Compound & Symmetry & System & Functional & Result \\
\hline
R-3m BaTiF$_{6}$(01-12)/P4mm BaTiO$_{3}$(210) interface, lattice match 4 & - & - & ML-r2SCAN+rVV10 with HSE06 band edges & valence band offset ΔE$_{v}$ (positive if lower in the substrate) -3.79 eV \\
RhFePt intermetallic & Cmcm, no. 63 & (131) surface & ML-RPBE & H adsorption energy (RPBE) -0.41 eV \\